A fitted model's guesses for materials that may not exist (not first-principles results)

formula & symmetry & system & method & remark & VBM depth below vacuum [eV] \\
\hline
TaVO5 & Pnma & (110) surface, from the bulk band edges & ML-DFT (r2SCAN) & - & 9.4 \\
YPaN2Te & I4mm & (100) surface, from the bulk band edges & ML-DFT (r2SCAN) & - & 4.1 \\
CaCuO2(O2) & P-1 & (001) surface, from the bulk band edges & ML-DFT (r2SCAN) & - & 5.8 \\
(100) HgCdSe$_2$ surface & P$\bar{4}$m2 & from the bulk band edges & ML-DFT (r2SCAN) & - & 5.7 \\
MgScGaS4 & Pnma & (010) surface, from the bulk band edges & ML-r²SCAN+rVV10 & - & 6.4 \\
(010) FeAs$_2$ surface & Pnnm & from the bulk band edges & ML-DFT (r2SCAN) & - & 5.5 \\
(010) TeO$_2$ surface & Pbca & from the bulk band edges & ML-r²SCAN+rVV10 & - & 6.4 \\
Ba4Nd2Cu2O9 & P-4n2 & (102) surface, from the bulk band edges & ML-hybrid DFT (HSE06) & 4f levels left out & 4.4 \\
(001) SrLaAlVO$_6$ surface & I$\bar{4}$m2 & from the bulk band edges & ML-hybrid DFT (HSE06) & - & 4.2 \\
(11$\bar{1}$) Li$_2$SnSe$_3$ surface & C2/c & from the bulk band edges & ML-hybrid DFT (HSE06) & - & 5.9 \\
(010) AgCeSeS surface & Cc & from the bulk band edges & ML-DFT (r2SCAN) & - & 4.5 \\
(101) NbVO$_4$ surface & P2$_1$2$_1$2 & from the bulk band edges & ML-hybrid DFT (HSE06) & - & 6.3 \\